Predictions of a model fitted to DFT for real and hypothetical materials (not first-principles results):

| Crystal | Symmetry | System | Theory | Remark | Result |
|---|---|---|---|---|---|
| Pm-3n Nb3Pt(110) on Pnma YAlO3(110), fit 3 | - | - | ML-r2SCAN+rVV10 with HSE06 band edges | this method failed a lab check | n-type barrier height 2.78 eV |
| WSr3N4 | Pmn2_1, No. 31 | Co dopant on a W site, optimal growth conditions for forming the defect | ML-r2SCAN with HSE06 band edges | further charges may be stable | formation energy for E_F in the middle of the band gap 2.93 eV |
| Co6OF11 | P1, No. 1 | (010) surface plane | ML-r2SCAN+U | - | surface energy σ 0.66 J/m² |
| ZnSnO3 | R3c | interstitial S | an ML model of the study of a defect (r2SCAN, against HSE06's band edges) | further charges may be stable | ΔE_f of the defect at midgap under optimal growth conditions for its formation 1.00 eV |
| Mg2As2O7 | C2/m | C on O's site | ML-r2SCAN with HSE06 band edges | further charges may be stable | ε(0/+) − E_v 3.22 eV |
| glassy silver-silicon-selenium (34 at.% Ag, 46 at.% Si and 20 at.% Se) | - | - | ML-r²SCAN | a learned potential made the glass | ε_s 18.4 |
| Be2CdCaSe4 | P2_1, No. 4 | - | ML-r2SCAN+rVV10 | - | modulus of rigidity 22.0 GPa |
| C14H12CaN4O5S2 | C2/c, No. 15 | - | ML-r2SCAN+rVV10 | - | hole mass 9.4 m_e |